Predictions of a model fitted to DFT for materials that may not exist

[ML-r²SCANh] Ba1 Bi1 Cs1 [F4̄3m, cubic]: estimated E_g (direct) = 1.71 eV
[ML-r2SCAN] Mg6Nb3In3Ga2O21 [R3], at 300 K: frequency below which phonons contribute 90% of κ_L = 143 cm-1